ML-r2SCAN+D3 gives Ge0.12As0.13Sb0.25Se0.5 glass (remark: a learned potential made the glass) an estimated gap without tail states of 1.44 eV.